Estimates, from a fitted model

For each compound: ML-estimated band gap [eV]; ML-estimated high-frequency dielectric constant; ML-estimated heat of formation [eV atom⁻¹]; ML-estimated Debye temperature [kelvins]; ML-estimated bulk modulus B [GPa]
Bi2PtSe4 = 0.43, 18.6, -0.34, 167, 43
K2Ni0.7Pd0.3Cl4 = 1.74, 2.60, -1.69, 201, 16
Li0.3Na0.7F = 11.33, 1.78, -3.05, 520, 52
Y0.6Sm1.4SO2 = 4.34, 4.72, -3.65, 395, 120
SrAg2SnS4 = 1.59, 6.1, -0.86, 196, 40
Lu2GeS5 = 2.49, 6.2, -1.59, 269, 64
Sr3Sb4O9 = 3.09, 3.92, -2.23, 264, 40
CsRb3Bi2O5 = 2.87, 3.44, -1.49, 167, 25
YbMo2PO8 = 1.49, 4.65, -2.58, 432, 120
La2Ti4O11 = 3.48, 4.97, -3.51, 509, 140
HoInO3 = 3.72, 3.76, -2.93, 407, 170
SrCdSnS4 = 2.63, 5.1, -1.13, 232, 38
KMg2B3O7 = 6.44, 2.44, -2.82, 544, 63
tetragonal Cu2.06Zn1.02Ge0.57Sn0.1025Si0.3075Se4 (I-4) = 1.45, 8.4, -0.47, 265, 67
monoclinic K2SCl6 (P2_1/c) = 2.53, 3.69, -1.14, 199, 17
AsHO2 = 4.79, 3.18, -1.17, 257, 19
Yb5O4(SO3)2Cl3 = 3.25, 3.43, -2.85, 310, 77
Sr2As2Li10CCl2O11 = 5.07, 2.69, -2.25, 413, 50
LiNb0.88Ta0.12O3 = 3.86, 4.90, -2.80, 520, 120
Sr2Hf1.32Ti0.68O6 = 3.71, 4.36, -3.60, 484, 160
tetragonal EuMgSeF (P4/nmm) = 1.73, 5.1, -2.62, 269, 55
Cs2Sn(SbSe3)2 = 1.36, 7.2, -0.68, 146, 19
K2WO3 = 1.77, 3.62, -2.01, 284, 52
KFe2BiCl5 = 2.12, 3.71, -1.26, 173, 21
Cs3Ta2AsTe11 = 0.78, 8.5, -0.56, 125, 16
Sm2InAgSe5 = 1.59, 8.2, -1.37, 211, 58
Sr6Y2Ti4O17 = 3.61, 4.51, -3.51, 507, 140
InSbSe2.94S0.06 = 1.25, 11.6, -0.42, 175, 33
Ga4AlSbS9 = 2.85, 5.5, -0.88, 272, 34
monoclinic Na0.9Tl0.1SbS2 (C2/c) = 1.74, 7.1, -0.69, 210, 24
SrEu2O4 = 3.54, 4.23, -3.34, 359, 120
Cs2HgSb4Se8 = 1.49, 8.5, -0.52, 138, 21